Machine-learning estimates, not calculations

Zr<sub>2</sub>InN(0001) on top of Ge<sub>4</sub>As<sub>2</sub>Te<sub>7</sub>(0001)
functional: ML-predicted r2SCAN+rVV10
remark: this method failed a lab check: work of separation
work of separation: 2.13 J m-2

CaUO<sub>4</sub>(01-12) on top of hexagonal ZnS(10-10) [4H polytype]
functional: ML-predicted r2SCAN+rVV10
work of separation: 0.79 J m-2

ZrW<sub>2</sub>(110) on top of RbSmO<sub>2</sub>(10-14)
functional: ML-predicted r2SCAN+rVV10
remark: this method failed a lab check: work of separation
work of separation: 1.73 J m-2

Si<sub>2</sub>N<sub>2</sub>O(100) on top of MgO<sub>2</sub>H<sub>2</sub>(0001)
functional: ML-predicted r2SCAN+rVV10
work of separation: 0.91 J m-2

ThN(100) on top of Cu<sub>3</sub>TaS<sub>4</sub>(100)
functional: ML-predicted r2SCAN+rVV10
remark: this method failed a lab check: work of separation
work of separation: 1.62 J m-2

monoclinic HfZrO<sub>4</sub>(001) [ferroelectric hafnia (100)] on top of CaZnF<sub>4</sub>(001)
functional: ML-predicted r2SCAN+rVV10
work of separation: 2.19 J m-2

NbSi<sub>2</sub>(0001) on top of SrCuAs(11-20)
functional: ML-predicted r2SCAN+rVV10
remark: this method failed a lab check: work of separation
work of separation: 1.96 J m-2

SrF<sub>2</sub>(110) on top of RuIn<sub>3</sub>(101)
functional: ML-predicted r2SCAN+rVV10
work of separation: 0.59 J m-2